Surrogate-model predictions for possibly hypothetical materials.

Crystal & Method & Remark & ρ [g/cm³] \\
\hline
non-crystalline calcium boron zirconium oxide (Ca$_{0.71}$B$_{0.25}$Zr$_{0.04}$O$_{1.165}$) & ML-r2SCAN+rVV10 & a learned potential made the glass & 3.0 \\
a-Ta-B-Ga (16 at.% B and 8 at.% Ga, balance Ta) & ML-DFT (r2SCAN) & a learned potential made the glass & 14.9 \\